Predictions of a model fitted to DFT (not simulated directly):

* Si₀.₅Ge₀.₄₃₇₅Sn₀.₀₆₂₅/Si₀.₇₅Ge₀.₂₅ interface grown on Si₀.₂₅Ge₀.₇₅(110): ML-HSE06 + SOC (remark: this method failed a lab check) valence band offset of Si₀.₅Ge₀.₄₃₇₅Sn₀.₀₆₂₅ with respect to Si₀.₇₅Ge₀.₂₅ 0.21 eV
* ZnTe/CdS₀.₂₅Se₀.₇₅ interface grown on ZnTe(110): ML-HSE06 + SOC (remark: this method failed a lab check) valence band offset of ZnTe with respect to CdS₀.₂₅Se₀.₇₅ 0.87 eV